These calculated values have been blurred a little, so none is exact

- YF3 (Pnma), P migration by the interstitial mechanism, orthorhombic, charge -1: approximate HSE06 migration barrier (along [0 1 0]) 0.98 eV
- monoclinic HfO2 (P21/c, no. 14), fluorine hopping between interstitial positions, monoclinic, q=-1: approximate r²SCAN migration barrier (within the (1 0 0) plane) 1.49 eV
- cubic Y2O3 (Ia-3, no. 206), arsenic hopping between interstitial positions, bixbyite, q=-1: approximate r²SCAN migration barrier (in all three dimensions) 1.47 eV
- cubic ZnTe (F-43m, no. 216), arsenic hopping between interstitial positions, zinc-blende, q=-1: approximate r²SCAN migration barrier (in all three dimensions) 0.27 eV
- tetragonal SrTiO3 (I4/mcm, no. 140), hydrogen hopping between interstitial positions, tetragonal, q=+1: approximate r²SCAN migration barrier (in all three dimensions) 0.76 eV
- ZnS (F-43m), Pt migration by the interstitial mechanism, zinc-blende, charge 0: approximate r²SCAN migration barrier (in all three dimensions) 1.37 eV
- cubic Ge (Fd-3m, no. 227), titanium hopping between interstitial positions, diamond-cubic, q=+2, unpaired electrons: 2: approximate r²SCAN migration barrier (in all three dimensions) 1.29 eV
- cubic Ta (Im-3m, no. 229), migration of the Sn_Ta–V_Ta pair, bcc: approximate r²SCAN migration barrier (in all three dimensions) 0.91 eV
- hexagonal SiC (P63mc, no. 186), gold hopping between interstitial positions, 4H, q=+1: approximate r²SCAN migration barrier (within the (0 0 1) plane) 1.06 eV
- rhombohedral LiTaO3 (R3c, no. 161), sodium hopping between interstitial positions, rhombohedral, q=+1: approximate HSE06 migration barrier (in all three dimensions) 2.48 eV
- GaP (F-43m), Ni migration by the interstitial mechanism, zinc-blende, charge 0: approximate HSE06 migration barrier (in all three dimensions) 0.81 eV
- tetragonal ZrO2 (P42/nmc, no. 137), migration of the F_O–V_O pair, tetragonal, q=+3: approximate r²SCAN (remark: The guest and the vacancy have formal charges of one sign, so they may repel, and be kept together only by the definition) migration barrier (within the (0 0 1) plane) 0.26 eV
- cubic Cu2O (Pn-3m, no. 224), sodium hopping between interstitial positions, cuprite, q=+1: approximate r²SCAN migration barrier (in all three dimensions) 0.28 eV
- InGaAs2 (P-4m2), Te migration by the vacancy mechanism, ordered zinc-blende, on As's site, paired with a vacancy of As, charge +2: approximate r²SCAN (remark: The guest and the vacancy have formal charges of one sign, so they may repel, and be kept together only by the definition; In r2SCAN, at the highest saddle, a mostly filled level lies 0.22 eV above the host's conduction edge, so with that method's gap the defect may not hold this charge there) migration barrier (within the (0 0 1) plane) 2.56 eV
- hexagonal GaN (P63mc, no. 186), chlorine hopping between interstitial positions, wurtzite, q=-1: approximate r²SCAN migration barrier (within the (0 0 1) plane) 1.18 eV
- tetragonal HfSiO4 (I41/amd, no. 141), argon hopping between interstitial positions, zircon-type, q=0: approximate HSE06 migration barrier (along [0 0 1]) 0.5 eV
- tetragonal SnO (P4/nmm, no. 129), sodium hopping between interstitial positions, tetragonal, q=+1: approximate r²SCAN migration barrier (within the (0 0 1) plane) 0.71 eV
- rhombohedral Al2O3 (R-3c, no. 167), tin hopping between interstitial positions, corundum, q=0: approximate r²SCAN (remark: In r2SCAN a form with the displaced host atom further from the guest, or the host further rearranged, lies up to 0.4 eV below the lowest compact form) migration barrier (in all three dimensions) 2.2 eV
- trigonal La2O3 (P-3m1, no. 164), chromium hopping between interstitial positions, hexagonal, q=+3, unpaired electrons: 3: approximate HSE06 (remark: The lowest form's or the saddle's largest moves, in the smaller cell and then in HSE06, add up to over 0.8 Å, so HSE06's value is less sure) migration barrier (within the (0 0 1) plane) 1.59 eV
- BN (P63/mmc), K migration by the interstitial mechanism, hexagonal, charge +1: approximate HSE06 migration barrier (within the (0 0 1) plane) 0.01 eV
- cubic AlAs (F-43m, no. 216), gallium hopping between interstitial positions, zinc-blende, q=+1: approximate HSE06 migration barrier (in all three dimensions) 1.13 eV
- cubic W (Im-3m, no. 229), fluorine hopping between interstitial positions, bcc: approximate r²SCAN migration barrier (in all three dimensions) 0.12 eV
- MoS2 (P63/mmc), As migration by the interstitial mechanism, bulk 2H, charge +1, unpaired electrons: 2: approximate HSE06 (remark: r2SCAN's barrier changed by -0.21 eV from the smaller supercell to the larger, so it may not be converged in the cell's size; If the spin changes on the way, to 0 unpaired electrons, the barrier in r2SCAN could be as low as 0.26 eV; If the spin changes on the way, to 0 unpaired electrons, the barrier in HSE06 could be as low as 0.18 eV) migration barrier (within the (0 0 1) plane) 0.18 eV
- TaC (Fm-3m), B migration by the vacancy mechanism, rock-salt, on C's site, paired with a vacancy of C: approximate r²SCAN migration barrier (in all three dimensions) 4.19 eV
- YOF (R-3m), P migration by the interstitial mechanism, rhombohedral, charge +5: approximate r²SCAN (remark: r2SCAN's barrier changed by -0.77 eV from the smaller supercell to the larger, so it may not be converged in the cell's size; In r2SCAN another form that isn't compact lies up to 0.1 eV below the one that the barrier counts from; In r2SCAN the search met a form with two or more host atoms on other elements' sites, 4.0 eV under the path's top; The r2SCAN search in 96 sites also met a path whose top is at only about 1.8 eV; The lowest form's or the saddle's largest moves, in the smaller cell and then in HSE06, add up to over 0.8 Å, so HSE06's value is less sure) migration barrier (within the (0 0 1) plane) 2.38 eV
- tetragonal TiO2 (I41/amd, no. 141), iron hopping between interstitial positions, anatase, q=+3, unpaired electrons: 5: approximate r²SCAN migration barrier (in all three dimensions) 0.61 eV
- cubic Mo (Im-3m, no. 229), migration of the Cr_Mo–V_Mo pair, bcc: approximate r²SCAN migration barrier (in all three dimensions) 1.34 eV
- GeO2 (P3121), W migration by the interstitial mechanism, α-quartz, charge +2: approximate r²SCAN (remark: r2SCAN's barrier changed by +0.51 eV from the smaller supercell to the larger, so it may not be converged in the cell's size; In r2SCAN a form with the displaced host atom further from the guest, or the host further rearranged, lies up to 0.1 eV below the lowest compact form) migration barrier (along [0 0 1]) 1.43 eV
- cubic ZnSe (F-43m, no. 216), migration of the Cl_Se–V_Se pair, zinc-blende, q=+3: approximate r²SCAN (remark: The guest and the vacancy have formal charges of one sign, so they may repel, and be kept together only by the definition) migration barrier (in all three dimensions) 1.53 eV
- In2O3 (Ia-3), P migration by the interstitial mechanism, bixbyite, charge +5: approximate HSE06 (remark: r2SCAN's barrier changed by -0.57 eV from the smaller supercell to the larger, so it may not be converged in the cell's size) migration barrier (in all three dimensions) 2.03 eV
- InP (F-43m), F migration by the interstitial mechanism, zinc-blende, charge -1: approximate r²SCAN migration barrier (in all three dimensions) 1.04 eV
- cubic CaF2 (Fm-3m, no. 225), phosphorus hopping between interstitial positions, fluorite-type, q=+5: approximate r²SCAN (remark: 7 of the search's elastic bands or relaxations gave no result, which could hide a lower path; In r2SCAN a form with the displaced host atom further from the guest, or the host further rearranged, lies up to 0.1 eV below the lowest compact form; In r2SCAN the search met a form with two or more host atoms on other elements' sites, 2.6 eV under the path's top) migration barrier (in all three dimensions) 3.16 eV